Formula	Symmetry	System	Method	Remark	(-1/0) defect level below the bottom of the conduction band [eV]
tetragonal AcPO4	No. 141	O_i	ML-HSE	further charges may be stable	3.95
hexagonal LiPO3NH3	No. 173	N_O	ML-HSE	further charges may be stable	4.97
Sr2Si	Fm-3m	Sr vacancy	ML-HSE	further charges may be stable	0.64
Sr2Zr3O8	C2/m	C on O's site	ML-HSE	further charges may be stable	2.39
NdMoO4Br	P-1	interstitial H	ML-r2SCAN with HSE06 band edges	further charges may be stable; 4f levels left out	0.21
Mn4Cd3HgPt12S20	I-4m2	Sm on Pt's site	ML-DD-RSH-CAM	further charges may be stable; 4f levels left out	0.22
monoclinic Mg2Ge2As3P	No. 5	V_P	ML-DD-RSH-CAM	further charges may be stable	0.99
MgSiN2	Pna21	C on N's site	ML-HSE	further charges may be stable	3.52
ZnGeAsP	Cc	C on As's site	ML-HSE	further charges may be stable	1.59
orthorhombic Mg2PN3	No. 36	Ni_Mg	ML-r2SCAN with HSE06 band edges	further charges may be stable	2.06
trigonal YSc2N3	No. 164	Mg_Sc	ML-r2SCAN with HSE06 band edges	further charges may be stable	0.90
Y2O3	Ia-3	O vacancy	ML-DD-RSH-CAM	further charges may be stable	0.64
Ca2Sn	Pnma	interstitial H	ML-HSE	further charges may be stable	0.35
tetragonal ZrSiO4	No. 88	Al_Zr	ML-HSE	further charges may be stable	5.00
K2Ni2ZrS4	P-1	Ni vacancy	ML-DD-RSH-CAM	further charges may be stable	1.08
triclinic Tl2SiS3	No. 2	Pb_Tl	ML-HSE	further charges may be stable	0.29
trigonal Bi2In4Se9	No. 165	Se_Bi	ML-r2SCAN with HSE06 band edges	further charges may be stable	0.61
foordite (SnNb2O6)	-	In_Sn	ML-DD-RSH-CAM	further charges may be stable	1.32
Ga4GeO8	C2/m	N on O's site	ML-HSE	further charges may be stable	2.02
rhombohedral CaSi(BO3)2	No. 148	Ga_Si	ML-r2SCAN with HSE06 band edges	further charges may be stable	6.39
triclinic Ca2TiSnSi2O10	No. 2	Sb_Sn	ML-HSE	further charges may be stable	0.47
monoclinic LiPrO2	No. 14	Pm_Li	ML-r2SCAN with HSE06 band edges	further charges may be stable; 4f levels left out	0.33
orthorhombic Sr2CaP2	No. 72	Li_Ca	ML-HSE	further charges may be stable	1.65
hexagonal ordered Sr0.5Ca0.5P	No. 189	Se_P	ML-r2SCAN+rVV10 with HSE06 band edges	further charges may be stable	0.71